Formula	Space group	Method	Remark	top zone-centre optical mode [cm-1]
AgIn<sub>4</sub>AlTe<sub>8</sub> (silver indium aluminum telluride)	P-42m, no. 111	ML-r2SCAN+rVV10	without LO-TO splitting	308
Cu<sub>2</sub>MgMn<sub>3</sub>O<sub>8</sub> (copper magnesium manganese oxide)	P4<sub>3</sub>32, no. 212	ML-PBEsol+U	without LO-TO splitting	641
Cu<sub>2</sub>CdSnTe<sub>2</sub>Se<sub>2</sub>	Fmm2, no. 42	ML-r2SCAN+rVV10	without LO-TO splitting	210
Li<sub>2</sub>Mn<sub>3</sub>GaO<sub>8</sub> (lithium manganese gallium oxide)	C2/m, no. 12	ML-r2SCAN+U	without LO-TO splitting	691
GdNi(SO<sub>4</sub>)(OH)<sub>3</sub>	Pnma, no. 62	ML-r2SCAN+U	without LO-TO splitting	3732
PdZn15	P-6m2	ML-r2SCAN	without LO-TO splitting	215
indium trifluoride	Pnma, no. 62	ML-r2SCAN	without LO-TO splitting	593
C<sub>6</sub>H<sub>6</sub>ClO<sub>2</sub>PSn	P-1, no. 2	ML-r2SCAN+rVV10	without LO-TO splitting	3218